Machine-learning estimates, not calculations

Calculations on orthorhombic AuSn<sub>4</sub> (001) on tetragonal Hf<sub>3</sub>Si<sub>2</sub> (100) with ML-estimated r2SCAN+rVV10 yield an ideal work of separation of 2.55 J/m2.
Calculations on Zn(0001) on Nb-ended Nb2AlC(0001) (211 MAX structure) with ML-estimated r2SCAN+rVV10 (remark: this method has passed no lab check, and failed one on pairs that react) yield an ideal work of separation of 3.43 J/m2.
Calculations on cubic CaSe (100) on rhombohedral Cs<sub>2</sub>O (0001) with ML-estimated r2SCAN+rVV10 yield an ideal work of separation of 0.25 J/m2.
Calculations on Pm-3m CoGa(110) on R-3m KErS2(0001) with ML-estimated r2SCAN+rVV10 (remark: this method failed a lab check: work of separation) yield an ideal work of separation of 0.37 J/m2.